Tb3SbSnS7 [#173] was studied in ML-DFT-r2SCAN, where its elastic constant (C44) equals 26.0 GPa.
Within ML-DFT-r2SCAN, V2Te3 [#12] is found to have an elastic constant (C44) of 29.1 GPa.
Y2CoAl4Si2 [I4/mmm] was studied in ML-DFT-r2SCAN, where its elastic constant (C44) equals 69.0 GPa.
Within ML-DFT-r2SCAN, YLa2O4 [#166] is found to have an elastic constant (C44) of 43.8 GPa.
Within ML-r2SCAN+U, TiLa3Bi3BaO12 [#146] is found to have an elastic constant (C44) of 32.4 GPa.
Within ML-DFT-r2SCAN, AlGaMn2 [#38] is found to have an elastic constant (C44) of 78.0 GPa.
Within ML-DFT-r2SCAN, RbCN [#150] is found to have an elastic constant (C44) of 4.5 GPa.
Within ML-DFT-r2SCAN, Sc16Y8C15 [#12] is found to have an elastic constant (C44) of 46.5 GPa.
Ga2AgSr8 [#8] was studied in ML-DFT-r2SCAN, where its elastic constant (C44) equals 11.5 GPa.
Rh15Pd5Cu4Mn2 [#189] was studied in ML-DFT-r2SCAN, where its elastic constant (C44) equals 80.9 GPa.
Within ML-DFT-r2SCAN, ScCrPt6 [P4/mmm] is found to have an elastic constant (C44) of 114.6 GPa.
Within ML-DFT-r2SCAN, K2In2B2P4O18H2 [#2] is found to have an elastic constant (C44) of 31.5 GPa.